Task: estimate the ML-r2SCAN meta-GGA result for Ba3Ta6Si4O26 in P-62m, No. 189.
Answer: DFT+SOC formation energy -3.23 eV per atom

Task: estimate the ML-r2SCAN meta-GGA result for HgMg4F10 in Amm2.
Answer: DFT+SOC formation energy -3.30 eV per atom